Estimates, from a fitted model

For each compound: ML-estimated heat conductivity [W/(cm K)]; ML-estimated bulk modulus [gigapascals]; ML-estimated melting point [kelvins]; ML-estimated Young's modulus [GPa]
Mn5NiSb3 0.059, 59, 1175, 100
YNi2Br7 0.012, 17.0, 887, 25
Co2Fe0.9Ru0.1Si 0.49, 243, 1515, 230
AlGe2 0.31, 67, 765, 90
CeOSbS2 0.009, 68, 1413, 75
SrMg2O3 (Pmmn, #59) 0.060, 123, 2225, 200
Zr9AlN13 0.053, 212, 2439, 290
ZnCr3SiSb6P2 0.017, 80, 1100, 110
Cd2.958Fe0.042Al2Si3O12H0.28 0.032, 167, 1697, 200
BiAl2GaS6 0.011, 37.2, 1224, 55
YRh4Os4 0.25, 260, 2136, 310
Hg3AsSe4Cl 0.0037, 29.4, 770, 35
BAs3 0.15, 66, 1007, 110
GeCr2S4 0.016, 65, 1280, 100
RbNaZn2Mo3O12 0.014, 34.8, 1081, 49
Co2Ag (Fddd, #70) 0.54, 142, 1368, 140
Co1.06Tm0.001P0.939O4 0.067, 60, 1166, 120
Ca3Cs3GaP4 0.012, 28.3, 1338, 36
Mg0.05Zn0.95In2Te4 0.017, 30.2, 1091, 42
SrCd0.15Hg0.85O2 0.022, 66, 1448, 58
KB3O5 0.039, 35.6, 970, 64
SrSn3Hg4S9 0.0056, 32.5, 920, 41
Tm2Sm3Sc5O15 0.021, 174, 2346, 220
Hg0.55Cd0.45Te (F-43m, #216) 0.012, 39.6, 1033, 38
NaYb(WO4)2 0.033, 118, 1728, 140
GaPO3 0.064, 48.7, 980, 69
Bi0.6La1.4W2O9 0.013, 94, 1505, 100
CuCr1.4Sn0.6S4 0.014, 82, 1313, 90
TmMg3Sb3 0.026, 43.9, 1363, 68
EuHgSnO0.2S3.8 0.008, 40.4, 1130, 47
Ba2TbH3Br4 0.011, 30.0, 1117, 40
TiRuSb (F-43m, #216) 0.13, 144, 1796, 130